GaCu$_{3}$AgF$_{8}$ (space group R3m) | ML-r2SCAN | formation energy from the elements -1.81 eV atom⁻¹
Ta$_{2}$HgC (space group P6$_{3}$/mmc) | ML-r2SCAN | formation energy from the elements -0.34 eV atom⁻¹